Neural-network predictions for possibly hypothetical materials (not calculations).

With ML-r2SCAN+rVV10, we obtain for SnGe2SSe2 (Cmc21) a hole mass parallel to the c-axis of 0.77 m_0. With ML-DFT-r2SCAN, we obtain for tetragonal KBCl₄ (I4̄2m, No. 121) a hole mass parallel to the c-axis of 6.2 m_0. Calculations on trigonal BaFeRhO₆ (P312, No. 149) with ML-r2SCAN+U yield a hole mass parallel to the c-axis of 20.2 m_0. With ML-r2SCAN+rVV10, we obtain for tetragonal Cs₂KOBr (P4/mmm, No. 123) a hole mass parallel to the c-axis of 2.59 m_0. With ML-r2SCAN+rVV10, we obtain for KLi2LaSb2 (P-3m1) a hole mass parallel to the c-axis of 0.58 m_0. With ML-r2SCAN+rVV10, we obtain for KTlCa2Cl6 (R3) a hole mass parallel to the c-axis of 6.5 m_0. Calculations on monoclinic Li₈CaTl₈Hg₇S₁₆ (C2/m, No. 12) with ML-DFT-r2SCAN yield a hole mass parallel to the c-axis of 0.80 m_0. With ML-r2SCAN+rVV10, we obtain for RbCaTaS4 (P21/m) a hole mass parallel to the c-axis of 3.7 m_0. Calculations on trigonal C₆H₁₈ClN₃O₇Se (P31c, No. 159) with ML-r2SCAN+rVV10 yield a hole mass parallel to the c-axis of 11.5 m_0. Calculations on triclinic OsOCl₄ (P1̄, No. 2) with ML-r2SCAN+rVV10 yield a hole mass parallel to the c-axis of 6.1 m_0. With ML-r2SCAN+rVV10, we obtain for orthorhombic YIn₃Ag₂Te₃S₄ (Pmn2₁, No. 31) a hole mass parallel to the c-axis of 2.12 m_0. With ML-r2SCAN+U+rVV10, we obtain for C5H6N2ZnO6 (P-1) a hole mass parallel to the c-axis of 4.9 m_0. Calculations on orthorhombic NaZn₂AlO₄ (Pmn2₁, No. 31) with ML-DFT-r2SCAN yield a hole mass parallel to the c-axis of 3.5 m_0. With ML-DFT-r2SCAN, we obtain for monoclinic YLi₂O₄ (C2/c, No. 15) a hole mass parallel to the c-axis of 2.73 m_0. Calculations on tetragonal PuOF (P4/nmm, No. 129) with ML-DFT-r2SCAN yield a hole mass parallel to the c-axis of 26.4 m_0. Calculations on tetragonal BaAg₂V₄Se₁₂ (P4/nbm, No. 125) with ML-DFT-r2SCAN yield a hole mass parallel to the c-axis of 1.77 m_0. Calculations on orthorhombic K₂LiLaSb₂ (Ibam, No. 72) with ML-r2SCAN+rVV10 yield a hole mass parallel to the c-axis of 0.51 m_0. Calculations on orthorhombic KCeNiS₃ (Cmcm, No. 63) with ML-r2SCAN+rVV10 yield a hole mass parallel to the c-axis of 7.9 m_0. With ML-DFT-r2SCAN, we obtain for orthorhombic PbLuCuS₃ (Cmcm, No. 63) a hole mass parallel to the c-axis of 1.75 m_0. Calculations on orthorhombic Rb₂GeAs₂ (Ibam, No. 72) with ML-r2SCAN+rVV10 yield a hole mass parallel to the c-axis of 0.52 m_0. With ML-r2SCAN+U, we obtain for orthorhombic GeVO₄ (Cmmm, No. 65) a hole mass parallel to the c-axis of 3.3 m_0. Calculations on orthorhombic Na₂LiBr₃ (Pnma, No. 62) with ML-r2SCAN+rVV10 yield a hole mass parallel to the c-axis of 3.8 m_0. With ML-DFT-r2SCAN, we obtain for HfSnSe4 (I41/a) a hole mass parallel to the c-axis of 0.80 m_0. Calculations on triclinic Ca₅Nb₂CuGe₂Ir₂O₁₈ (P1̄, No. 2) with ML-DFT-r2SCAN yield a hole mass parallel to the c-axis of 4.1 m_0.